Estimated by a model fitted to DFT

Im-3m Na(110) on P4/mmm MnPt(110) / ML-predicted r²SCAN+rVV10 / work of separation: 1.6 J m⁻²
P-421c Pd4Se(110) on P4/mmm TiAl(101) / ML-predicted r²SCAN+rVV10 / work of separation: 4.6 J m⁻²
hexagonal YSi2(10-11)/cubic ZrIr3(110) interface / ML-predicted r²SCAN+rVV10 / work of separation: 4.8 J m⁻²
trigonal Co2AlSi2(01-11)/monoclinic MoO2(100) interface / ML-predicted r²SCAN+rVV10 / work of separation: 1.7 J m⁻²